Estimates, from a fitted model

# ML-estimated linear expansion coefficient [10⁻⁶/K]; ML-estimated melting temperature [K]
As8Te0.6S7.5, 26.4 620
Na0.94Ti0.49Ni0.51O2, 11.9 1600
Ta0.4Nb0.6B1.92 [P6/mmm], 7.0 3300
CeAl4 [Imma], 13.9 1500
Sn2MoO5 [C2/m], 15.2 1200
CoP3Br11, 28.8 380
CaMn(PrO4)2, 10.0 1600
ordered Cd0.5Zn0.5CO3, 12.2 1200
Cs3LiP6W5O29, 11.4 1300
Ca2CuN2, 15.4 1400
Nd0.03Yb0.97VO4, 5.2 2100
Fe6IrO12, 8.4 1600
Ti0.97Nb0.03, 8.8 1800
Zn2Te3Ni, 11.9 1200
Rb4BaTiC4O11, 19.9 1100
Ga1.002Cu0.003HO1.9Pt0.1, 11.2 1200
Mo0.64Hf0.36, 5.8 2600
Ta7Pt6, 7.2 2400
CsY3H10, 15.1 1200
tristrontium diantimonide (Sr3Sb2), 17.9 1700
NiHgCl3, 24.3 710
NaGd2Ta3O11, 8.4 2000
Sm2FeO4, 9.4 2000
zirconium monogermanide (ZrGe), 9.9 2300
Ta2InC, 7.9 2300
lutetium sesquitelluride (Lu2Te3), 11.2 1800
NbCrSe4, 11.4 1400
DyAl2Pt2, 10.9 1900
Te0.3W0.7O2, 8.7 1200
Nb3PbS6, 11.0 1600
Sr0.92Ca0.08CO3, 23.0 1300
Ba2O3, 19.4 1600